formula  symmetry  method  result
V15OsSi16  Pm, no. 6  ML-r²SCAN  energy of formation -0.52 eV per atom
GeCuIn  P4/nmm, no. 129  ML-r²SCAN  bulk modulus 77 GPa